formula, symmetry, case, theory, remark, result
NaLa2AuW4O16, "P1, triclinic", -, ML-HSE, -, predicted Eg 3.43 eV
SrO, Fm-3m, "O migration by the vacancy mechanism, charge: -2, path: the easiest", ML-HSE06 on a learned potential's paths, -, E_mig 1.58 eV
Zr12Ti5As18, "P-3m1, trigonal", (0001) face, ML-r²SCAN, -, WF 5.21 eV
Al3Sc(111) on MgO(110) (rock salt structure), -, -, ML-r2SCAN+rVV10 with HSE06 band edges, -, n-type barrier height 2.37 eV
amorphous Si54La40B6 oxynitride with 81% N, -, -, ML-r²SCAN, a learned potential made the glass, εs 17.2
Ba6Tm5Sc, Immm, -, ML-r²SCAN, -, ħω_p 1.71 eV
Pb2Bi2Te2Se2S, "P-3m1, trigonal", -, ML-HSE06+D3, -, formation energy from the elements -0.45 eV per atom
HfRh3B, "Pm-3m, cubic", (221) face, ML-r2SCAN+rVV10, -, WF 4.57 eV